Estimated by a model fitted to DFT

According to ML-r²SCAN+rVV10, orthorhombic nickel germanide (001)/cubic zirconia(110) (remark: this method failed a lab check: work of separation) has a work of separation of 1.63 J/m².
At the ML-r²SCAN+rVV10 level, tetragonal tetrapalladium sulfide (100)/cubic silver(111) shows a work of separation of 2.88 J/m².
According to ML-r²SCAN+rVV10, rhombohedral PdCoO2(0001)/cubic HfRu(100) has a work of separation of 6.55 J/m².
At the ML-r²SCAN+rVV10 level, cubic Nb3Te(100)/tetragonal calcium hydride bromide (001) (remark: this method failed a lab check: work of separation) shows a work of separation of 0.44 J/m².